Estimates, from a fitted model

Table. ML-estimated fundamental band gap [electronvolts].
Mn3Fe2O5Cl2: 2.0
NiS3: 1.0
NaLaSe2O5.76S0.24: 4.9
ErLa7O24Zr6: 5.1
CaCuSeF: 2.9
Rb3V2S11: 1.6
rhombohedral LiHoS2 (space group R-3m, rhombohedral): 3.5
La6Ni3S14: 1.3
K6NdH13Pd2: 3.1
BiSeCl: 1.5
RbCeSiS4: 2.9
CaY2O4: 5.7
AlGeTe3 (space group P-31m): 1.2
Sr2.98Ca0.02Se3ClO8: 4.5
Ba0.4Cd0.6O: 2.7
Li2SnBr2.2Cl3.8: 3.4
B2Mo3O12: 3.2
Ba2GdInSe4.5S0.5: 2.3
Cs0.8Fe1.6Se1.7O0.3: 1.0
MgGa2Pd3S10: 1.6
K0.05Rb0.95CaF3: 10.9
CuNi(CO)4: 2.4
TbH2.4F0.6O3: 5.2
tetragonal V5Tl4NiClO15 (space group P4, tetragonal): 1.9
K2Nd4Cu4S9: 1.9
Gd3BMo0.85W0.15O9: 3.6
Eu(SbTe2)2: 0.41
Y3LaO6: 5.5
CuFe0.96Mn0.04O2: 1.3
CsNa8(Bi7O12)3: 2.7
Sb2Te2.11S0.89: 0.41
Na2TaAgS4: 2.8